Calculated results with some random noise added

When arsenic at a silicon site next to phosphorus substituting for silicon in 4H-SiC is calculated with approximate HSE06, the binding energy at E_F = mid-gap is -0.66 eV.